{"formula": "Ca₂WPtO₆", "sg": "No. 12", "case": "(201̄) surface", "xc": "ML-r2SCAN", "predicted surface bandgap Eg [eV]": 0.9}
{"formula": "Cs2LiRhI6", "sg": "P-3m1", "xc": "ML-r2SCAN+rVV10 shifted to the HSE06 gap", "direct contribution to the absorption coefficient at 589 nm [per μm]": 0}
{"formula": "Y₃₆W₅MoO₇₂", "sg": "No. 2", "xc": "ML-r2SCAN shifted to the HSE06 gap", "real refractive index (589 nm)": 2.1}
{"formula": "MgSc₄F₁₂", "sg": "No. 12", "xc": "ML-r2SCAN+U", "transverse wave speed cT [km/s]": 3.7}
{"formula": "Mg₂ZnC", "sg": "No. 166", "xc": "ML-r2SCAN", "lowest-energy plasmon [eV]": 12}
{"formula": "ordered Sr₀.₁₂₅Ca₀.₈₇₅Mg₅Si₃", "sg": "No. 63", "xc": "ML-r2SCAN", "imaginary dielectric function ε2 (interband only) at 1 eV": 3.3}
{"formula": "PtAu", "sg": "No. 187", "xc": "ML-r2SCAN", "reflectance at 550 nm [%]": 63}
{"formula": "La₃Ag₄Zn₄", "sg": "No. 71", "xc": "ML-r2SCAN", "DOS at EF [per eV per atom]": 0.7}
{"formula": "LaIn₃Ga₄", "sg": "No. 123", "xc": "ML-r2SCAN", "imaginary dielectric function ε2 (interband only) at 3 eV": 14}
{"formula": "a-Hf–Lu–O–N (36.5 at.% Hf, 2.3 at.% Lu, 30.6 at.% O and 30.6 at.% N)", "xc": "ML-r2SCAN with HSE06's shift", "remark": "a learned potential made the glass; this method failed a lab check", "optical constant n at 633 nm": 2.48}
{"formula": "MnFeLuO₆", "sg": "No. 149", "xc": "ML-r2SCAN+U", "C33 [GPa]": 221}
{"formula": "SrAu₄Ge", "sg": "No. 65", "xc": "ML-r2SCAN", "C11 [GPa]": 125}
{"formula": "HfSiF8", "sg": "Cccm", "xc": "ML-HSE06", "predicted spin-orbit-corrected direct band-gap energy [eV]": 8.8}
{"formula": "CrGe₂Sn₄", "sg": "No. 12", "xc": "ML-r2SCAN", "⟨ε2^inter⟩ (800–2500 nm)": 42}
{"formula": "Nb₄Te₄Pd₃Se₁₂", "sg": "No. 12", "xc": "ML-r2SCAN+rVV10", "C13 [GPa]": 20}
{"formula": "Mn₃W(VO₄)₆", "sg": "No. 146", "xc": "ML-r2SCAN+U", "separation between the lowest conduction band and the next one of the same spin [eV]": 0.0}